Crystal & Functional & Specific interface energy γ$_i$ [J m⁻²] \\
\hline
TaIr3 on BeTe(001) & ML-r²SCAN & 1.63 \\
PdPb$_2$ on gallium nitride (10$\bar{1}$0) & ML-r²SCAN & 1.57 \\
Pt$_3$Sn on β-Ga$_2$O$_3$(001) & ML-r²SCAN & 1.43 \\
lanthanum dicarbide on silicon(001) & ML-r²SCAN & 0.17 \\